Output of a DFT surrogate for materials that may not exist (not simulated directly).

According to ML-HSE06, BaMgAl4O8 (space group P63/mcm) has an estimated E_g^dir of 6.31 eV.
At the ML-HSE06 level, RbErS2 (space group P-421m) (remark: 4f levels left out) shows an estimated E_g^dir of 3.51 eV.
According to ML-r2SCAN+U, CuBe2O2F (space group P21) has an estimated E_g^dir of 2.43 eV.
At the ML-r2SCAN+U level, Ce5Mn6Ni4O20 (space group P21/m) shows an estimated E_g^dir of 0.41 eV.
At the ML-HSE06 level, cadmium telluromolybdate (space group P-421m) shows an estimated E_g^dir of 4.44 eV.
According to ML-r2SCAN, YScCF2 (space group P3m1) has an estimated E_g^dir of 1.82 eV.
According to ML-r2SCAN+U, AgPt3(HPO4)2(PO4) (space group C2/c) has an estimated E_g^dir of 1.85 eV.
At the ML-HSE06 level, La15Nb2V4Te24O12 (space group C2/m) shows an estimated E_g^dir of 0.78 eV.
According to ML-HSE06, KPu2O6 (space group P-31m) has an estimated E_g^dir of 1.79 eV.
At the ML-r2SCAN level, sodium tetrahydroaluminate (space group Imma) shows an estimated E_g^dir of 4.79 eV.
At the ML-r2SCAN+rVV10 level, P12H12Cu2N8 (space group P21/c) shows an estimated E_g^dir of 1.72 eV.
According to ML-HSE06, TbInTe2 (space group P63/mmc) (remark: 4f levels left out) has an estimated E_g^dir of 1.52 eV.
According to ML-HSE06, AlCr(PO4)2 (space group R3) has an estimated E_g^dir of 4.96 eV.
According to ML-HSE06, Zn5Si2N6 (space group C222) has an estimated E_g^dir of 3.07 eV.
According to ML-HSE06+D3, Sn5Se4Te (space group Cmcm) has an estimated E_g^dir of 0.39 eV.
At the ML-r2SCAN+U level, AgCdCo2F8 (space group Cmmm) shows an estimated E_g^dir of 0.30 eV.
At the ML-r2SCAN level, RaGa2Se2 (space group Pnma) shows an estimated E_g^dir of 1.26 eV.
At the ML-r2SCAN+U+rVV10 level, Fr2NaNpCl6 (space group Fm-3m) shows an estimated E_g^dir of 2.65 eV.
At the ML-rev-vdW-DF2 level, Ta3TeI3Br4 (space group P3m1) shows an estimated E_g^dir of 0.71 eV.
At the ML-r2SCANh level, AgRbF6 (space group P-1) shows an estimated E_g^dir of 2.68 eV.
At the ML-HSE06 level, RbK(OH)Br (space group P21/m) shows an estimated E_g^dir of 5.05 eV.
At the ML-HSE06 level, Gd3As2O8 (space group Cm) shows an estimated E_g^dir of 3.80 eV.
According to ML-r2SCAN, NaLuMo2O8 (space group P-1) has an estimated E_g^dir of 3.65 eV.
At the ML-HSE06 level, CaMg3Se6O16 (space group C222) shows an estimated E_g^dir of 5.17 eV.